Surrogate-model predictions (not first-principles results).

- CdAl₂Se₄ (cadmium aluminum selenide) [#5]: ML-r2SCAN meta-GGA ε_elec from r2SCAN 5.6
- Cs2GeO2 [Ibam]: ML-r2SCAN+rVV10 and HSE06 high-frequency dielectric constant ε_∞ 3.4
- La₂Ti₄O₁₁ [#15]: ML-r2SCAN meta-GGA high-frequency dielectric constant ε_∞ 4.9
- YO(PO₃) [#54]: ML-HSE06 hybrid DFT high-frequency dielectric constant ε_∞ 3.0
- Ba₃Ir(CN)₃ [#6]: ML-HSE06 hybrid DFT high-frequency dielectric constant ε_∞ 5.5
- C₁₇H₁₂N₂O [#2]: ML-r2SCANh high-frequency dielectric constant ε_∞ 3.1
- CaZnSeS [#129]: ML-HSE06 hybrid DFT high-frequency dielectric constant ε_∞ 5.7
- VZnCo₂AsO₈ [#4]: ML-HSE06, on the structure from r2SCAN+U HSE06 electronic dielectric constant 4.0
- AgScO2 [R-3m]: ML-r2SCAN meta-GGA high-frequency dielectric constant ε_∞ 5.3
- UO2(BrO3)2 [P21/c]: ML-HSE06 hybrid DFT high-frequency dielectric constant ε_∞ 3.2
- AlBiO₃ [#148]: ML-r2SCAN meta-GGA ε_elec from r2SCAN 3.9
- Cu₂Ge₃O₈ [#12]: ML-HSE06, on the structure from r2SCAN+U high-frequency dielectric constant ε_∞ 3.9
- CuMgBeAlS₄ [#4]: ML-r2SCAN meta-GGA high-frequency dielectric constant ε_∞ 5.1
- TmAu₂ScS₄ [#26]: ML-r2SCANh high-frequency dielectric constant ε_∞ 6.9
- NaLiGa2S4 [I-4]: ML-r2SCAN meta-GGA ε_elec from r2SCAN 4.4
- CsK₂Y₃Se₆ [#182]: ML-r2SCAN meta-GGA ε_elec from r2SCAN 5.0
- InAg4Rh3S8 [R3]: ML-r2SCAN meta-GGA ε_elec from r2SCAN 13
- Bi₂O₂Te (bismuth oxytelluride) [#140]: ML-HSE06 hybrid DFT high-frequency dielectric constant ε_∞ 13
- MoO₂F₂ (molybdenum dioxydifluoride) [#9]: ML-HSE06 hybrid DFT high-frequency dielectric constant ε_∞ 3.2
- Zn12SnGe5O24 [P1]: ML-r2SCAN meta-GGA ε_elec from r2SCAN 3.6
- MgIn2HgB2Se8 [F-43m]: ML-r2SCAN meta-GGA ε_elec from r2SCAN 8.0
- K₃NaAl₂Ga₂O₈ [#2]: ML-r2SCAN meta-GGA high-frequency dielectric constant ε_∞ 2.7
- Li3Na(SeO4)2 [P-3m1]: ML-r2SCAN meta-GGA high-frequency dielectric constant ε_∞ 2.5
- CsAg₂Sb₂PS₁₀ [#12]: ML-r2SCAN meta-GGA high-frequency dielectric constant ε_∞ 6.3